At the ML model of the study of a defect (r2SCAN, against HSE06's band edges) level, the point defect Br(i) in tetragonal CuCd2AlTe4 (space group I-42m) (remark: further charges may be stable) shows a defect formation energy E_f (EF at midgap, most favorable chemical potentials) of 2.32 eV.

According to ML-r2SCAN+rVV10, ErMoO4Cl (space group P-1) has an incompressibility of 72 GPa.

At the ML-HSE06 level, BaZn(BO3)F (space group P-6) shows a predicted electronic band gap of 5.38 eV.

At the ML-r²SCAN level, an isolated Pt solute atom in hexagonal titanium (space group P6_3/mmc) shows a solution enthalpy referenced to the pure solute element of -1.80 eV.

According to ML-r²SCAN, Ca2MgTa3P4 (space group Pm) has a formation energy per atom of -0.95 eV per atom.

According to ML-r2SCAN+rVV10, monoclinic La4IrTe2Se (space group P2/m) has a shear modulus of 29.3 GPa.

At the ML-HSE06 + spin-orbit coupling level, In0.4375Al0.5625P0.1875Sb0.8125/Al0.25Ga0.75Sb on GaAs0.5Sb0.5(001) (remark: this method failed a lab check) shows a ΔEv (In0.4375Al0.5625P0.1875Sb0.8125 relative to Al0.25Ga0.75Sb) of -0.19 eV.

At the ML-r2SCAN+rVV10 level, monoclinic Sr2Y3GaGe4O16 (space group P2_1) shows an electron effective mass m* of 0.46 mₑ.

At the ML-r2SCAN with HSE06's shift level, melt-quenched amorphous As4Se96 (remark: a learned potential made the glass; this method failed a lab check) shows a predicted band gap energy by the Tauc method of 1.48 eV.

At the ML-r²SCAN level, the (0001) trigonal AlSiTe3 surface (space group P-31m) shows an ionisation energy of 5.61 eV.

According to ML-r2SCAN+rVV10, KBiBe2Cl8 (space group R-3) has an electron effective mass m* of 3.7 mₑ.

According to ML-HSE06, amorphous Ge30Ga6Se38Te26 (remark: a learned potential made the glass) has a predicted band gap excluding tail states of 1.65 eV.